{"formula": "YHf6ZrMnBi2", "sg": "Pmma, #51", "xc": "ML-DFT (r2SCAN)", "Im ε_inter at ħω = 0.75 eV": 41.4}
{"formula": "Mn6Ga2B", "sg": "P-62m, #189", "xc": "ML-DFT (r2SCAN)", "Im ε_inter at ħω = 0.75 eV": 30.7}
{"formula": "La6IrP2I3", "sg": "C2/m, #12", "xc": "ML-r2SCAN+rVV10", "Im ε_inter at ħω = 0.75 eV": 16.7}
{"formula": "BeInGa2CoCu4", "sg": "Pmmm, #47", "xc": "ML-DFT (r2SCAN)", "Im ε_inter at ħω = 0.75 eV": 44.5}
{"formula": "Ta2SnTe4", "sg": "C2/m, #12", "xc": "ML-DFT (r2SCAN)", "Im ε_inter at ħω = 0.75 eV": 15.7}
{"formula": "Sb3As", "sg": "R3m, #160", "xc": "ML-r2SCAN+rVV10", "Im ε_inter at ħω = 0.75 eV": 80}
{"formula": "CaNi2InSi", "sg": "P4/nmm, #129", "xc": "ML-DFT (r2SCAN)", "Im ε_inter at ħω = 0.75 eV": 40.8}
{"formula": "Y2Cu6As3", "sg": "P-62m, #189", "xc": "ML-DFT (r2SCAN)", "Im ε_inter at ħω = 0.75 eV": 21.9}
{"formula": "Sr16Zn8RuRh7", "sg": "I222", "xc": "ML-DFT (r2SCAN)", "Im ε_inter at ħω = 0.75 eV": 33.9}
{"formula": "TiTaNb6", "sg": "Amm2", "xc": "ML-DFT (r2SCAN)", "Im ε_inter at ħω = 0.75 eV": 47.2}
{"formula": "Sc4Ti2PdGa", "sg": "R-3m, #166", "xc": "ML-DFT (r2SCAN)", "Im ε_inter at ħω = 0.75 eV": 43.4}
{"formula": "Pu3Te2", "sg": "I4/mmm, #139", "xc": "ML-r2SCAN+rVV10", "Im ε_inter at ħω = 0.75 eV": 25.0}